ML-G0W0 with spin-orbit coupling gives C15H22O2 (space group C2) a predicted band gap Eg of 6.79 eV.
ML-r2SCAN gives ZrInAl2 (space group I-4m2) a formation enthalpy of -0.41 eV per atom.